## NbGa3B2 (niobium gallium boride) (space group C2)
ML-DFT (r2SCAN) results
intraband plasma frequency: 4.06 eV

## Th5Ni3H9Pd6Rh2 (space group Cmcm)
ML-DFT (r2SCAN) results
intraband plasma frequency: 2.51 eV

## Rh3SnB (rhodium tin boride) (space group I212121)
ML-DFT (r2SCAN) results
intraband plasma frequency: 2.19 eV

## ordered Sr0.2Ca0.8Ag (space group P4/mmm)
ML-DFT (r2SCAN) results
intraband plasma frequency: 5.52 eV